compound	functional	remark	conduction-band edge of Ga0.7Nb0.3O1.8 above that of InGaAs2 [eV]
a-Ga0.7Nb0.3O1.8 on InGaAs2	ML-r2SCAN with hybrid band edges	a learned potential made the glass; this method failed a lab check	1.69